Surrogate-model predictions for known or invented materials:

Q: What does ML-r2SCAN give for a RuV/a-ZrO2 stack (remark: a learned potential made the glass)?
A: The unrelaxed work of adhesion is 2.99 J/m2.

Q: What does ML-r2SCAN give for a largely disordered MgZn/a-ZrO2 stack, with 4.5 interfacial O atoms per nm² (remark: a learned potential made the glass)?
A: The unrelaxed work of adhesion is 3.76 J/m2.

Task: estimate the ML-r2SCAN result for a largely disordered MgRu/a-HfO2 stack (remark: a learned potential made the glass).
Answer: unrelaxed work of adhesion 3.50 J/m2

Task: estimate the ML-r2SCAN result for a Tc3Ti/a-Al2O3 stack, with 7 interfacial O atoms per nm² (remark: a learned potential made the glass).
Answer: unrelaxed work of adhesion 2.53 J/m2

Q: What does ML-r2SCAN give for a Lu/a-HfO2 stack (remark: a learned potential made the glass)?
A: The unrelaxed work of adhesion is 4.46 J/m2.

Q: What does ML-r2SCAN give for a Co3Cu/a-HfO2 stack (remark: a learned potential made the glass)?
A: The unrelaxed work of adhesion is 1.68 J/m2.

Q: What does ML-r2SCAN give for a Sb/a-ZrO2 stack (remark: a learned potential made the glass)?
A: The unrelaxed work of adhesion is 0.25 J/m2.

Q: What does ML-r2SCAN give for an AuIr/a-SiO2 stack (remark: a learned potential made the glass)?
A: The unrelaxed work of adhesion is 0.10 J/m2.

Task: estimate the ML-r2SCAN result for largely disordered HfNi on amorphous ZrO2 (remark: a learned potential made the glass).
Answer: unrelaxed work of adhesion 4.53 J/m2

Q: What does ML-r2SCAN give for a Mo3Nb/a-SiO2 stack (remark: a learned potential made the glass)?
A: The unrelaxed work of adhesion is 1.92 J/m2.

Task: estimate the ML-r2SCAN result for a crystalline Cr3Tl/a-Al2O3 stack (remark: a learned potential made the glass).
Answer: unrelaxed work of adhesion 1.15 J/m2

Task: estimate the ML-r2SCAN result for crystalline W3TaC4 on amorphous ZrO2 with 4.5 O/nm² between them (remark: a learned potential made the glass).
Answer: unrelaxed work of adhesion 3.33 J/m2